* Bi1 I2 K5 O2 in C2/c, at 300 K: ML-r2SCAN+rVV10 κ_lat 0.71 W/mK
* BaAgTlGeSe4 in C2, at 300 K: ML-r2SCAN+rVV10 κ_lat 0.39 W/mK
* Ag2 O5 Si1 Zn2 in P-1, at 300 K: ML-DFT (r2SCAN) κ_lat 1.27 W/mK
* La1 O4 V1 in Cmmm, at 300 K: ML-DFT (r2SCAN) κ_lat 4.1 W/mK
* MnNiPbO5 in Pmmn, at 300 K: ML-r2SCAN+U κ_lat 6.4 W/mK
* La2NiPtO6 in P21/c, at 300 K: ML-r2SCAN+U κ_lat 4.7 W/mK
* Cr1 Cu1 S4 Si1 in Imma, at 300 K: ML-DFT (r2SCAN) κ_lat 12.0 W/mK
* Al2 Re1 Rh7 Sn8 Te7 in P2_12_12_1, at 300 K: ML-DFT (r2SCAN) κ_lat 5.5 W/mK
* Ga1 Mn2 Ni1 O6 in P-1, at 300 K: ML-r2SCAN+U κ_lat 11.5 W/mK
* Br3 Nb1 O1 in Aem2, at 300 K: ML-r2SCAN+rVV10 κ_lat 2.94 W/mK
* Ba2 Ge6 N2 Sr1 Te12 in P-3, at 300 K: ML-DFT (r2SCAN) κ_lat 0.47 W/mK
* Ba13GeO14 in P21/m, at 300 K: ML-DFT (r2SCAN) κ_lat 1.02 W/mK
* Ba1 La2 Sc2 Te7 in P4_2/mnm, at 300 K: ML-DFT (r2SCAN) κ_lat 0.72 W/mK
* Cd1 Ge1 K2 in Cmcm, at 300 K: ML-DFT (r2SCAN) κ_lat 0.95 W/mK
* Co1 Cu1 O6 V1 in P2_1, at 300 K: ML-DFT (r2SCAN) κ_lat 6.9 W/mK
* Ga2 S4 Te1 in I4/m, at 300 K: ML-DFT (r2SCAN) κ_lat 6.6 W/mK
* Ca1 Se1 in Fm-3m, at 300 K: ML-r2SCAN+rVV10 κ_lat 19.3 W/mK
* F7 K3 Ni2 in I4/mmm, at 300 K: ML-r2SCAN+U κ_lat 2.91 W/mK
* MgMoS4 in Cmcm, at 300 K: ML-DFT (r2SCAN) κ_lat 4.8 W/mK
* Hf1 Si1 Te4 in Cmc2_1, at 300 K: ML-r2SCAN+rVV10 κ_lat 4.0 W/mK
* Fe1 O12 P4 Zn1 in P4/mbm, at 300 K: ML-r2SCAN+U κ_lat 1.49 W/mK
* Cd1 Co3 Mg2 O30 Ti12 in Amm2, at 300 K: ML-r2SCAN+U κ_lat 5.2 W/mK
* BeF2 in Pbcn, at 300 K: ML-DFT (r2SCAN) κ_lat 6.1 W/mK
* F3 O1 Ta1 in Cmcm, at 300 K: ML-r2SCAN+rVV10 κ_lat 5.8 W/mK